Formula  Space group  Method  Electron effective mass [m_e]
orthorhombic BiCuPdS3 (bismuth copper palladium sulfide)  P212121  ML-r2SCAN  0.59
C13H10O5  P-1  ML-r²SCAN+rVV10  6.8
rhombohedral K3Na3CdCl8 (potassium sodium cadmium chloride)  R-3m  ML-r²SCAN+rVV10  0.57
monoclinic K4Na4Cd2Ni3F18  Cc  ML-r²SCAN+U  0.65
rhombohedral RbAg2InF6 (rubidium silver indium fluoride)  R3  ML-r²SCAN+rVV10  0.52
orthorhombic K3AsOSe3  Cmc21  ML-r2SCAN  0.59
orthorhombic AlF3 (aluminum fluoride)  Imm2  ML-r²SCAN+rVV10  0.61
cubic Sr3PbSeS3  Pm-3m  ML-r²SCAN+rVV10  0.219
orthorhombic Ge2NbO6  Fddd  ML-r2SCAN  3.2
monoclinic PbSn3S4 (lead tin sulfide)  Pm  ML-r²SCAN+rVV10  0.30
triclinic MgBe3Zn2S6 (magnesium beryllium zinc sulfide)  P-1  ML-r2SCAN  0.49
orthorhombic CuCrTiO4 (copper chromium titanium oxide)  Cmc21  ML-r²SCAN+U  3.4
tetragonal YBi2O4F  P4/mmm  ML-r2SCAN  0.30
monoclinic C4H8ClN3O  P21/c  ML-r²SCAN+rVV10  5.2
HgInAlTe4  I-4  ML-r²SCAN+rVV10  0.217
C14H16CuN8O10  P-1  ML-r2SCAN  24.7